Au1 La1 Ni1 (C2/m); ML-r2SCAN meta-GGA; reflectance (650 nm): 54.2 %